# ML estimates

Within ML-HSE06, monoclinic CdHg2Cs2Se3S (C2/m) is found to have a predicted band gap of 2.41 eV.
Sr2WO5 (P63/mmc) was studied in ML-HSE06, where its predicted band gap equals 3.82 eV.
Si10H10CuS4O6 (P21/c) was studied in ML-HSE06, where its predicted band gap equals 2.75 eV.
monoclinic TiLi5As3 (P21/c) was studied in ML-GW (G0W0 from r²SCAN), where its predicted band gap equals 1.67 eV.
Within ML-HSE06, Ba2PtSi (R3m) is found to have a predicted band gap of 0.00 eV.
trigonal AlMgLiH6 (P321) was studied in an ML model of an optimally tuned hybrid, where its predicted band gap equals 5.80 eV.
Within ML-HSE06, In8BiAs7 (F-43m) is found to have a predicted band gap of 0.00 eV.
Ba2P4SiS10 (Pna21) was studied in ML-HSE06, where its predicted band gap equals 2.95 eV.
Within ML-HSE06, orthorhombic CuSr2Li7N4 (Imm2) is found to have a predicted band gap of 1.22 eV.
hexagonal Cs12Ta12Te26Mo6Se13 (P63) was studied in ML-HSE06, where its predicted band gap equals 1.10 eV.
Na2AlCd4GaTe4Se4 (P1) was studied in ML-G0W0 with spin-orbit coupling, where its predicted band gap equals 2.29 eV.
trigonal CdSr2O3 (P-3m1) was studied in ML-G0W0 with spin-orbit coupling, where its predicted band gap equals 4.10 eV.